Surrogate-model predictions

crystal, space group, system, functional, result
zinc-blende InP, -, Re_In-Zn_In complex, ML-HSE06, neutral-state association energy 1.35 eV
bixbyite In2O3, Ia-3, F interstitial immediately neighbouring an interstitial C atom, ML-HSE06, charge-neutral pair binding energy 2.44 eV
h-BN, -, In on B's site next to Si on B's site, surrogate HSE06, binding energy of the complex formed via In_B(0) + Si_B(+1) → In_B–Si_B(+1) 0.25 eV
"Hf0.5Zr0.5O2 in hafnia's polar orthorhombic form, with Hf and Zr in alternate (001) planes", -, complex of one Sc atom in place of a host Zr atom and Na occupying one Zr site at nearest-neighbour separation, estimated HSE06, binding energy of the pair in charge state -2 0.19 eV
bulk 2H-MoS2, -, substitutional Te on the S site directly beside Nb at a site normally held by Mo, ML-HSE06, binding energy (positive if they attract) (Fermi level at the conduction band's bottom) 0 eV
cubic Sc2O3, -, F at a site normally held by O immediately neighbouring one Ag atom in place of a host Sc atom, surrogate HSE06, binding energy of the 0 complex 0.78 eV
hexagonal La2O3, -, Nb_La substitutional defect and Be at a site normally held by La on neighbouring sites, ML-estimated HSE06, binding energy of the pair in charge state 0 0.57 eV
orthorhombic Si2N2O, -, single Cl interstitial next to a single N vacancy, estimated HSE06, binding energy (positive if they attract) (v_N(+1) + Cl_i(-1) → v_N–Cl_i(0)) 3.72 eV